Sr3FeSi4Pd9 (C2/m, monoclinic), (131) face / ML-r²SCAN / E_vac − EF: 3.63 eV